Estimated by a model fitted to DFT

Formula  Functional  Remark  Work of separation W_sep [J m-2]
Cu (110)/PbO (100) interface  ML-predicted r2SCAN+rVV10  this method failed a lab check: work of separation  0.89
P-1 Ca2V2O7(001) on P4/nmm LaOF(100)  ML-predicted r2SCAN+rVV10  -  0.92
VNi3 (101)/CuAu3 (110) interface  ML-predicted r2SCAN+rVV10  -  4.09
Co2MnSi (111)/Cu (100) interface  ML-predicted r2SCAN+rVV10  -  3.39
Pt(111) on Ta-ended TaB2(0001) (aluminium diboride structure)  ML-predicted r2SCAN+rVV10  this method has passed no lab check, and failed one on pairs that react  6.02
Co2Al9 (001)/Cu2GeTe3 (010) interface  ML-predicted r2SCAN+rVV10  -  1.25
YB12 (100)/PdCu3 (100) interface  ML-predicted r2SCAN+rVV10  -  3.54
P63/mmc Ti2GaN(10-10) on Fm-3m Cu(110)  ML-predicted r2SCAN+rVV10  -  1.98
InP (111)A/Ge2As2Te5 (0001) interface  ML-predicted r2SCAN+rVV10  -  0.39
LaZn5 (0001)/TaSb2 (10-1) interface  ML-predicted r2SCAN+rVV10  -  1.72
W2C (111)/NiSi (011) interface  ML-predicted r2SCAN+rVV10  -  3.91
ZrC (100)/SiO2 (001) (I-42d) interface  ML-predicted r2SCAN+rVV10  this method failed a lab check: work of separation  2.93